# Output of a DFT surrogate (not calculations)

[ML-r2SCAN+rVV10] Ac2S2Te in P-3m1: average electron effective mass = 0.57 m_e
[ML-r2SCAN] CrMg2S8Y3 in R-3m: average electron effective mass = 0.99 m_e
[ML-r2SCAN+U] Cl2Co2O5Sr3 in Imm2: average electron effective mass = 5.5 m_e
[ML-r2SCAN] AgAlMg2S4 in I-42m: average electron effective mass = 0.274 m_e